According to ML-r²SCAN+rVV10, Pnma Pt2Ge3(001) on F-43m ScNiSb(110) (remark: this method failed a lab check) has an interfacial work of separation of 2.09 J/m2.
At the ML-r²SCAN+rVV10 with HSE06 band edges level, P-6m2 WN(10-10) on R-3m Th3N4(0001) (remark: this method failed a lab check) shows an n-type Schottky barrier of 1.03 eV.
According to ML-r2SCAN, Ca2Hf6ZrSn3O19 (Pbca) has a m<sub>e</sub>* of 1.52 m_0.
According to ML-r2SCAN, the (01-12) surface of MoO<sub>3</sub> (R3c) has an ionization potential of 8.46 eV.
At the ML-r²SCAN+rVV10 level, B<sub>5</sub>Be<sub>4</sub>Cl<sub>5</sub>Mg<sub>6</sub>N<sub>10</sub> (Amm2) shows a m<sub>e</sub>* of 0.51 m_0.
According to ML-r2SCAN, the (0001) surface of N<sub>2</sub>Na<sub>2</sub>Zr (P-3m1) has an ionization potential of 2.07 eV.
At the ML-LDA level, Ir<sub>5</sub>Si<sub>4</sub> (P1) shows an estimated band-gap energy of 0.00 eV.
At the ML-r²SCAN+rVV10 with HSE06 band edges level, cubic Rb₂PtCl₆ (111) on top of cubic SrTiO₃ (100) shows an E<sub>v</sub>(film) - E<sub>v</sub>(substrate) of -0.98 eV.
According to ML-r2SCAN, HfO<sub>2</sub> with a crystalline Mo<sub>3</sub>WC<sub>4</sub> metal gate, with 4.5 O/nm² at the interface (remark: a learned potential made the glass; this method failed a lab check) has a WF_eff of 4.43 eV.
At the ML-r2SCAN level, the (11-20) surface of Ge<sub>3</sub>ThY<sub>3</sub> (R3c) shows a work function of 3.35 eV.
At the ML-r2SCAN level, HfSr on amorphous ZrO2 with 7 O/nm² between them (remark: a learned potential made the glass; this method failed a lab check) shows a WF_eff of 3.49 eV.
According to ML-r2SCAN, Cs<sub>2</sub>Cu<sub>6</sub>Pt<sub>7</sub>Rh<sub>5</sub> (P1) has a resistivity ρ at 300 K of 47 μΩ cm.
According to ML-RPBE, the (100) surface of BaO<sub>6</sub>Sr<sub>5</sub> (C2/m) has a H adsorption energy (RPBE) of 0.65 eV.
According to ML-r2SCAN, VCuPd6 (P4/mmm) has a shear elastic modulus of 64 GPa.
At the ML-r²SCAN+rVV10 level, Ce (111) on NiSi<sub>2</sub> (110) (remark: this method failed a lab check) shows an interfacial work of separation of 3.24 J/m2.
According to ML-HSE06, the point defect In<sub>i</sub> in Bi<sub>3</sub>InS<sub>6</sub> (P1) (remark: further charges may be stable) has an E(+1/0) - E<sub>VBM</sub> of 1.78 eV.
According to ML-r²SCAN+U, AuLaO<sub>12</sub>Te<sub>2</sub>V<sub>2</sub> (C2/c) has an E<sub>form</sub> of -1.98 eV/atom.
According to ML-r²SCAN+U, CaF<sub>2</sub>SbSr (I4mm) has an E<sub>form</sub> of -3.00 eV/atom.
According to ML-HSE06, the point defect V<sub>Si</sub> in BaO<sub>10</sub>Si<sub>3</sub>Y<sub>2</sub> (P-1) (remark: further charges may be stable) has an E(+1/0) - E<sub>VBM</sub> of 1.76 eV.
According to ML-r²SCAN+rVV10, bilayer Ta<sub>3</sub>WSe<sub>8</sub> (remark: this method failed a lab check) has a work of adhesion of 0.363 J/m2.
At the ML-r2SCAN level, the (10-11) surface of B<sub>2</sub>Mo (P6<sub>3</sub>/mmc) shows an E<sub>surf</sub> of 2.91 J/m2.
At the ML-r²SCAN+rVV10 level, monolayer BiOCl on Mo(100) shows a W<sub>ad</sub> (unrelaxed) of 1.05 J/m2.
According to ML-HSE06, CsLaMgTe3 (Cmcm) has an electronic contribution to the dielectric constant of 5.20.
According to ML-r2SCAN, the (0001) surface of CSeY<sub>2</sub> (R-3m) has a work function of 5.27 eV.